Within ML-r2SCAN+rVV10, trigonal Ga2Ni2Ge2O9 in No. 165 (remark: without LO-TO splitting) is found to have an ω_max(Γ) of 749 cm⁻¹.

Within ML-r²SCAN, tetragonal SnZn2O4 in No. 82 (remark: without LO-TO splitting) is found to have an ω_max(Γ) of 666 cm⁻¹.

Ag2B12S5O22 in C2 was studied in ML-r²SCAN (remark: without LO-TO splitting), where its ω_max(Γ) equals 1589 cm⁻¹.

Within ML-r2SCANh, trigonal HfCdO3 in No. 163 (remark: without LO-TO splitting) is found to have an ω_max(Γ) of 682 cm⁻¹.

Within ML-r²SCAN, triclinic Al2VN3S in No. 1 (remark: without LO-TO splitting) is found to have an ω_max(Γ) of 869 cm⁻¹.

Within ML-r²SCAN, MgCdPtO4 in Imma (remark: without LO-TO splitting) is found to have an ω_max(Γ) of 637 cm⁻¹.

Within ML-r²SCAN, tetragonal AlHg2AgS4 in No. 121 (remark: without LO-TO splitting) is found to have an ω_max(Γ) of 421 cm⁻¹.

BaGeOF4 in Pca21 was studied in ML-HSE06 (remark: without LO-TO splitting), where its ω_max(Γ) equals 803 cm⁻¹.